As for NiSr2P2 [P21/c, #14], its ML-estimated band gap energy is 0.58 eV. As for CaC2(ON)2, its ML-estimated dielectric constant ε_∞ is 3.7.